Estimates, from a fitted model

For each compound: ML-estimated work function [electron volts]; ML-estimated formation energy [eV/atom]; ML-estimated bulk modulus [gigapascals]
Bi<sub>0.83</sub>Sb<sub>1.17</sub>Te<sub>4</sub>Pb is 5.1 -0.21 40
TmScO<sub>3</sub> is 4.2 -3.94 180
La<sub>0.25</sub>Sr<sub>0.75</sub>B<sub>6</sub> is 2.6 -0.45 160
NaCuAs is 2.5 -0.34 42
NaCdIn is 3.3 -0.15 32
SnH<sub>6</sub>CNF<sub>3</sub> is 4.9 -0.97 16
GePt<sub>2</sub> is 5.1 -0.39 200
B<sub>3</sub>W<sub>2</sub> is 4.8 -0.38 360